Predictions of a model fitted to DFT for real and hypothetical materials (not calculations).

With ML-r2SCAN meta-GGA, we obtain for Y2GeTe4 [P31] a hole mass of 0.87 m_e.

With ML-HSE06 with spin-orbit coupling where it matters, averaged at 300 K, we obtain for VCs2Se3 [P42/n] a mean hole mass in HSE06 of 6.8 mₑ.

Calculations on Ca4CeTh3P8 [R-3m] with ML-r²SCAN+rVV10 yield a hole mass of 0.94 m_e.

With ML-r²SCAN+U, we obtain for Li12Mo5O17 [P32] a hole mass of 9.4 m_e.

Calculations on PdZnSr3O6 [P-1] with ML-r2SCAN meta-GGA yield a hole mass of 3.2 m_e.

Calculations on NaMgZn2InS5 [P21/m] with ML-HSE06 with spin-orbit coupling where it matters, averaged at 300 K, over all directions yield a mean hole mass in HSE06 of 1.14 mₑ.

Calculations on spinel Sc2ZnS4 with ML-r2SCAN meta-GGA yield a hole mass of 0.81 m_e.

With ML-r²SCAN+rVV10, we obtain for HgInTl3Br4 [C2/c] a hole mass of 0.55 m_e.